Learned estimates of DFT results

Task: estimate the ML-DFT-r2SCAN result for amorphous Y75Si25 oxynitride with 17% N (remark: a learned potential made the glass).
Answer: predicted gap with tail states 3.38 eV

Task: estimate the ML-r²SCAN+rVV10 result for tetragonal InGaSb2(001) [zincblende (100)] on top of cubic CaO(100) (remark: this method failed a lab check).
Answer: work of separation 0.65 J/m²